Surrogate-model predictions for known or invented materials

| formula | space group | case | method | remark | result |
|---|---|---|---|---|---|
| BaMg2P2 | P-3m1 | interstitial H, in the growth that favours it most | ML-r2SCAN+rVV10 with HSE06 band edges | further charges may be stable | formation energy with Fermi level in mid gap 1.29 eV |
| Ba7Sr2ScO9 | P21/c | - | ML-DFT (r2SCAN) | - | bulk modulus 68 GPa |
| La3CuSiSe7 | P6_3 | N replacing Si (NSi) | ML-hybrid DFT (HSE06) | further charges may be stable | transition level above valence band (0/-1) 1.08 eV |
| amorphous Si57N29Ca14 oxynitride with 41% N | - | - | ML-DFT (r2SCAN) | a learned potential made the glass | static dielectric constant 9.2 |
| BeAl3SnP5 | P1 | - | ML-DFT (r2SCAN) | - | predicted band gap 1.70 eV |
| melt-quenched amorphous Al2O3-HfO2-Y2O3 (31.9 mol% HfO2 and 13.4 mol% Y2O3, balance Al2O3) | - | - | ML-r2SCAN+rVV10 | a learned potential made the glass | Young's modulus 143 GPa |
| MgCd3Te4 | P-43m | (110) surface, from the bulk band edges | ML-hybrid DFT (HSE06) | - | ionization energy 5.94 eV |
| K2Cu2O3 | I4_1/amd | - | ML-r2SCAN and PBEsol+U | - | static dielectric constant 7.9 |
| melt-quenched amorphous SiO2-Y2O3-HfO2 (24.7 mol% HfO2 and 17.6 mol% Y2O3, balance SiO2) | - | - | ML-r2SCAN+rVV10 | a learned potential made the glass | Young's modulus 95 GPa |
| Sr2CaWO6 | P2_1/c | Li replacing Ca (LiCa) | ML-r2SCAN with HSE06 band edges | further charges may be stable | transition level above valence band (+1/0) 1.09 eV |
| InNbO2F2 | Pca2_1 | - | ML-r2SCAN+rVV10 | - | hole mass 1.68 m_e |
| CaAl12Ge4O27 | P-3 | (10-10) face, from the bulk band edges | ML-DFT (r2SCAN) | - | ionization energy 7.91 eV |
| Pt(100)/antimonene monolayer contact | - | - | ML-r2SCAN+rVV10 | - | unrelaxed work of separation 2.43 J/m² |
| Ra2YP2F | P4_2/mcm | - | ML-hybrid DFT (HSE06) | - | predicted band gap 1.48 eV |
| amorphous As30Si18S49Se3 | - | - | ML-r2SCAN+D3 | a learned potential made the glass | formation energy -0.32 eV/atom |
| ZnCoPTe | R3m | - | ML-r2SCAN+rVV10, quasi-harmonic to first order | - | mean linear thermal expansion at 300 K by r2SCAN 7.8 10⁻⁶/K |
| melt-quenched amorphous Zr0.37Ca0.27B0.18La0.18OxNy (N/(N+O) = 0.25) | - | - | ML-r2SCAN with HSE06's shift | a learned potential made the glass; this method failed a lab check | predicted Tauc gap 3.72 eV |
| melt-quenched amorphous Lu0.86Si0.14OxNy (N/(N+O) = 0.49) | - | - | ML-DFT (r2SCAN) | a learned potential made the glass | static dielectric constant 17.4 |
| Bi24PtSn7S48 | C222 | - | ML-r2SCAN+rVV10 | - | formation energy -0.41 eV per atom |
| Sr2VN3 | C2/c | S replacing N (S_N), in the growth that favours it most | ML-r2SCAN with HSE06 band edges | further charges may be stable | formation energy with Fermi level in mid gap 1.24 eV |
| ordered Sr1.5Ca1.5Sn2O7 | I4/mmm | - | ML-TASK | - | predicted band gap 4.09 eV |
| Mn | I-43m | single scandium impurity atom | ML-DFT (r2SCAN) | - | heat of solution from its element -0.26 eV |
| Ba2LaAgF8 | I4/mmm | - | ML-DFT (r2SCAN) | - | mean lattice thermal conductivity with one isotope of each element at 300 K by the Boltzmann equation in r2SCAN 1.94 W/(m K) |
| ordered Cs1.75Li0.25SnPbO3 | P-1 | (001) face | ML-DFT (r2SCAN) | - | surface energy 0.19 J/m² |
| ZnAlBiO4 | R3m | - | ML-DFT (r2SCAN) | - | electronic permittivity by r2SCAN 4.67 |
| film of amorphous Sc0.8Mg0.2O1.4 on GaN | - | - | ML-r2SCAN with hybrid band edges | a learned potential made the glass; this method failed a lab check | electron barrier 1.70 eV |
| YHgReN4 | P4_122 | - | ML-HSEsol | - | formation energy -0.32 eV per atom |
| GaTeBr | Pnnm | Te-on-Ga antisite defect (TeGa), in the growth that favours it most | ML-r2SCAN+rVV10 with HSE06 band edges | further charges may be stable | formation energy with Fermi level in mid gap 1.78 eV |
| Pt3Au2Ga2 | R-3m | (10-11) face | an ML model of the study of adsorption in HSE06 (starting from r2SCAN's structures) | - | adsorption energy of H by HSE06 -0.33 eV |
| CoSi2(111)/GeS monolayer contact | - | - | ML-r2SCAN+rVV10 | - | unrelaxed work of separation 1.18 J/m² |
| CaN7 | P2_1/c | (001) face, from the bulk band edges | ML-DFT (r2SCAN) | - | ionization energy 7.23 eV |
| W(100)/BiOI monolayer contact | - | - | ML-r2SCAN+rVV10 | - | unrelaxed work of separation 1.19 J/m² |